Machine-learning estimates, not calculations

We ran ML-predicted r2SCAN+rVV10 on a hexagonal PdTe(10-10)/tetragonal TiAlN2(001) [rock salt (100)] junction and found that its work of separation is 1.59 J m⁻².

We ran ML-predicted r2SCAN+rVV10 on a cubic Ni3Si(111)/cubic HoRh(100) junction and found that its work of separation is 3.85 J m⁻².